1. La4SbAs3 (#47): ML-r2SCAN+rVV10 perceptual lightness L* 64.3
2. Bi3SbS6 (R-3m), neutral Bi vacancy, Bi-rich: ML-r2SCAN+rVV10 defect formation energy without geometry optimisation 4.09 eV